Surrogate-model predictions for real and hypothetical materials (not first-principles results)

At the ML-DFT-r2SCAN level, Mg dissolved in Al at 700 K shows a ΔG$_{seg}$ (bulk → GB) of -0.31 eV.
According to ML-DFT-r2SCAN, I dissolved in Au at 550 K has a ΔG$_{seg}$ (bulk → GB) of -0.71 eV.
At the ML-DFT-r2SCAN level, Sn dissolved in Rh at 900 K shows a ΔG$_{seg}$ (bulk → GB) of -0.52 eV.
According to ML-DFT-r2SCAN, Ta dissolved in Al at 550 K has a ΔG$_{seg}$ (bulk → GB) of -0.32 eV.
At the ML-DFT-r2SCAN level, Ba in hcp Co at 550 K shows a ΔG$_{seg}$ (bulk → GB) of -2.07 eV.
According to ML-DFT-r2SCAN, Zn dissolved in Ir at 600 K has a ΔG$_{seg}$ (bulk → GB) of -0.31 eV.
According to ML-DFT-r2SCAN, V in Mo at 800 K has a ΔG$_{seg}$ (bulk → GB) of -0.01 eV.
At the ML-DFT-r2SCAN level, Cl dissolved in Al at 600 K shows a ΔG$_{seg}$ (bulk → GB) of -1.41 eV.
According to ML-DFT-r2SCAN, Cl dissolved in Co at 850 K has a ΔG$_{seg}$ (bulk → GB) of -1.21 eV.
According to ML-DFT-r2SCAN, Se in Cu at 850 K has a ΔG$_{seg}$ (bulk → GB) of -0.78 eV.
At the ML-DFT-r2SCAN level, Ba in Al at 550 K shows a ΔG$_{seg}$ (bulk → GB) of -2.25 eV.
According to ML-DFT-r2SCAN, Be in an hcp Co matrix (T = 600 K) has a ΔG$_{seg}$ (bulk → GB) of -0.28 eV.